Compound	Symmetry	Functional	Wavelength at the reflectance minimum [nm]
La2Rh3MgAs4	P-4m2	ML-r²SCAN	582
Os2CrPd	P4/mmm	ML-r²SCAN	494
Hf8Zr7CoCu8Rh8	F-43m	ML-r²SCAN	484
BaFe2Sb2	C2/m	ML-r²SCAN	481
CaMgPd2Ge2	P-3m1	ML-r²SCAN	417
La4AlTe3	P2/c	ML-r2SCAN+rVV10	505
YMg4Se5	I4/mmm	ML-r²SCAN	658
Mg2PtSi2	P4/mbm	ML-r²SCAN	585
Ba3Cu4Al2	C2/m	ML-r²SCAN	425
Y2Ag	Pnma	ML-r²SCAN	443
SrFe4Zn8	I4/mmm	ML-r²SCAN	538
Y2MgRhO4	P2/m	ML-r²SCAN	501
RuGe8Te2	P-3m1	ML-r²SCAN	583
Ti3In3Co2NiPd3	C2/m	ML-r²SCAN	534
Fe2CoGaSe	P-3m1	ML-r²SCAN	480
TiGe	Pm-3m	ML-r²SCAN	509
ordered HgTe0.5S0.5	I4132	ML-r²SCAN	491
Na2Ti3AgS6	Pcca	ML-r²SCAN	585
PrAuSn	P63/mmc	ML-r²SCAN	489
Al2CoAg4Ge2Te7	I-42m	ML-r2SCAN+rVV10	579
Ti3NbIn2	P-3m1	ML-r²SCAN	455
Sr7ScAl18	Pmma	ML-r²SCAN	594
MoCo	Pm-3m	ML-r²SCAN	490
SrMgRh	P-62m	ML-r²SCAN	471
La4PdPtAu2	P2/m	ML-r²SCAN	440
CaCoAgSi	P4/nmm	ML-r²SCAN	441
TbMg2Al3	Fmm2	ML-r²SCAN	515
CaCoAgSn	P4/nmm	ML-r²SCAN	473
Ca2Zr9Ti4Sn3Pb6	P63/mcm	ML-r²SCAN	459
Zr2Pd3Si	Cmmm	ML-r²SCAN	435
BaNi2SiSr	I4mm	ML-r²SCAN	445
LaTa2O6	C2/m	ML-r²SCAN	527